According to ML-DFT (PBEsol), rhombohedral ZrMn2Pt7 intermetallic [R-3m] has a bulk elastic modulus of 226 GPa.